| Crystal | Symmetry | System | Functional | Remark | Result |
|---|---|---|---|---|---|
| ZrTe$_{2}$–PtTe$_{2}$ monolayer interface | - | - | ML-r2SCAN+rVV10 with HSE06 band edges | this method failed a lab check | Φ$_{Bn}$ 0.9 eV |
| Ca$_{2}$(Se$_{2}$O$_{5}$)(SeO$_{3}$) | P-1, no. 2 | interstitial H atom | ML-HSE06 hybrid DFT | further charges may be stable | (0/+) donor level above the valence band 2.8 eV |
| Sr$_{8}$Cr$_{7}$O$_{28}$(SeO$_{4}$) | P1, no. 1 | - | ML-evGW0 | - | predicted VBM–CBM gap 5.9 eV |
| calcium yttrium silver selenide CaYAgSe$_{3}$ | Cmcm, no. 63 | (001)-oriented surface, from the bulk band edges | ML-r2SCAN+rVV10 | - | IP 5.2 eV |
| CaBr$_{2}$·6H$_{2}$O | P321, no. 150 | - | ML-HSE06 hybrid DFT | - | ε$_{∞}$ 2.5 |
| Pnnm RuP2(010) on P-3m1 Ge2Sb2Te5(0001) | - | - | ML-r2SCAN+rVV10 | this method failed a lab check | work of separation W$_{sep}$ 0.5 J/m2 |
| Li2CuPSe4 | I-4 | - | ML-r2SCAN+rVV10 | - | electron effective mass 0.9 m₀ |
| bismuth iodide | P2$_{1}$/c, no. 14 | substitutional Mg impurity at the Bi site | ML-DD-RSH-CAM | further charges may be stable | (-/0) acceptor level above the valence band 0.8 eV |
| InAs0.375P0.625/ZnSe0.25Te0.75 on InP(001) | - | - | ML-HSE06 with spin–orbit coupling | this method failed a lab check | band offset CBM(ZnSe$_{0.25}$Te$_{0.75}$) − CBM(InAs$_{0.375}$P$_{0.625}$) 1.0 eV |
| LaBiO$_{2}$Se | Amm2, no. 38 | - | ML-r2SCAN meta-GGA | - | B$_{0}$ 77 GPa |
| cubic PbS(100) covered by hexagonal Al$_{5}$C$_{3}$N(0001), coincidence cell 3 | - | - | ML-r2SCAN+rVV10 | this method failed a lab check | work of separation W$_{sep}$ 0.7 J/m2 |
| ordered In$_{0.875}$Al$_{0.125}$P | F-43m, no. 216 | vacancy on the P sublattice | ML-DD-RSH-CAM | further charges may be stable | (0/+) donor level above the valence band 1.2 eV |
| orthorhombic BaGeO$_{3}$(001)/cubic Li$_{3}$Sb(110) heterostructure, coincidence cell 2 | - | - | ML-r2SCAN+rVV10 with HSE06 band edges | - | band offset VBM(BaGeO$_{3}$) − VBM(Li$_{3}$Sb) -4.5 eV |
| Ca$_{2}$RhZn$_{6}$ intermetallic | R-3m, no. 166 | - | ML-r2SCAN meta-GGA | - | predicted VBM–CBM gap 0.0 eV |
| junction between In$_{0.3125}$Ga$_{0.6875}$As$_{0.0625}$Sb$_{0.9375}$ and InAs (substrate: GaAs(001)) | - | - | ML-HSE06 with spin–orbit coupling | this method failed a lab check | band offset VBM(In$_{0.3125}$Ga$_{0.6875}$As$_{0.0625}$Sb$_{0.9375}$) − VBM(InAs) 0.9 eV |
| amorphous La89Zr11 oxide | - | - | ML-r2SCAN+rVV10 | a learned potential made the glass | E 81 GPa |
| Th3AsCo2N | P4mm | - | ML-r2SCAN meta-GGA | - | predicted VBM–CBM gap 0.0 eV |
| LuZnGa$_{2}$CuSe$_{6}$ | P-1, no. 2 | - | ML-r2SCAN+rVV10 | - | B$_{0}$ 49 GPa |
| junction between β-Ga$_{1.5}$In$_{0.5}$O$_{3}$ and β-Al$_{0.25}$In$_{0.25}$Ga$_{1.5}$O$_{3}$ (substrate: β-In$_{0.25}$Ga$_{1.75}$O$_{3}$(001)) | - | - | an ML model of a dielectric-dependent hybrid with spin–orbit coupling | this method failed a lab check | band offset VBM(β-In$_{0.5}$Ga$_{1.5}$O$_{3}$) − VBM(β-Al$_{0.25}$In$_{0.25}$Ga$_{1.5}$O$_{3}$) 0.0 eV |
| iron digermanide | Cmce, no. 64 | (101)-oriented surface | ML-r2SCAN meta-GGA | - | work function 4.6 eV |
| Ba$_{4}$N$_{2}$Cl$_{5}$ | Immm, no. 71 | - | ML-r2SCAN+U+rVV10 | - | formation energy from the elements -2.3 eV atom⁻¹ |
| melt-quenched amorphous Sr$_{0.55}$Si$_{0.45}$O$_{1.243}$N$_{0.138}$ | - | - | an ML model of a learned potential | - | ρ 3.7 g cm⁻³ |
| Al$_{2}$GeTe | I-42d, no. 122 | - | ML-r2SCAN+rVV10 | - | electron effective mass 0.4 m₀ |
| AgCuZn$_{2}$ intermetallic | Fm-3m, no. 225 | - | ML-r2SCAN meta-GGA | - | intrinsic resistivity at 300 K 5 μΩ-cm |
| BaIrO3 | Cmcm | Ba migration by the interstitial mechanism, path: the easiest | ML-r2SCAN on a learned potential's paths | - | migration energy ΔE$_{m}$ 1.1 eV |
| La3Pd6Sb5 | Immm | (123) surface | ML-r2SCAN meta-GGA | - | surface energy 0.8 J/m2 |
| Ag$_{6}$ZnNi$_{2}$Si$_{3}$S$_{12}$ | I-4, no. 82 | (100)-oriented surface | ML-r2SCAN meta-GGA | - | surface energy 0.5 J/m2 |
| PtTe–HfS$_{2}$ monolayer interface | - | - | ML-r2SCAN+rVV10 | - | rigid work of separation 0.3 J/m2 |
| ScCrBi intermetallic | P-62m, no. 189 | - | ML-r2SCAN meta-GGA | - | ω$_{p}$ 1.9 eV |
| junction between β-Al$_{1.25}$In$_{0.25}$Ga$_{0.5}$O$_{3}$ and β-Ga$_{0.5}$Al$_{1.5}$O$_{3}$ (substrate: β-Ga$_{2}$O$_{3}$(010)) | - | - | an ML model of a dielectric-dependent hybrid with spin–orbit coupling | this method failed a lab check | band offset CBM(β-Al$_{1.5}$Ga$_{0.5}$O$_{3}$) − CBM(β-Al$_{1.25}$In$_{0.25}$Ga$_{0.5}$O$_{3}$) 0.7 eV |
| junction between ZnTe and MgTe$_{0.125}$Se$_{0.875}$ (substrate: In$_{0.6875}$Ga$_{0.3125}$As(001)) | - | - | ML-HSE06 with spin–orbit coupling | this method failed a lab check | band offset VBM(ZnTe) − VBM(MgSe$_{0.875}$Te$_{0.125}$) 1.5 eV |
| S$_{2}$Cr$_{3}$Si | P6$_{3}$/mmc, no. 194 | - | ML-r2SCAN meta-GGA | - | ω$_{p}$ 2.1 eV |